Machine-learning estimates, not calculations

compound	method	remark	work of separation [J m⁻²]
ZrIr3(100) on Bi2TeO5(100)	surrogate r2SCAN+rVV10	this method failed a lab check: work of separation	2.09
LaPt2(111) on TaSb2(10-1)	surrogate r2SCAN+rVV10	-	2.32
Cu6Sn5(110) on Mg(0001)	surrogate r2SCAN+rVV10	-	1.58
BeSe(110) on KHgF3(110)	surrogate r2SCAN+rVV10	-	1.99
ScNi2(100) on hexagonal Co(10-10)	surrogate r2SCAN+rVV10	-	3.86
ZrRu(110) on Si(100)	surrogate r2SCAN+rVV10	this method failed a lab check: work of separation	3.51
BaZrN2(001) on Ba3SiO5(112)	surrogate r2SCAN+rVV10	-	0.82
tetragonal MoO2(100) on IrGe(011)	surrogate r2SCAN+rVV10	-	0.98